Compound; Functional; Remark; Modulus of elasticity [GPa]
Ti-Mg-Al amorphous alloy (31 at.% Mg and 13 at.% Al, balance Ti); ML-r2SCAN; "a learned potential made the glass; the modulus is about 15% above a fully relaxed glass's"; 76